Rough figures, taken from calculations and perturbed at random

* HfO2 (space group Pca21), Si on Hf's site next to Si on Hf's site: approximate HSE06 complex binding energy for Si_Hf× + Si_Hf• -> (Si_Hf–Si_Hf)• (isolated defects minus complex) 0.77 eV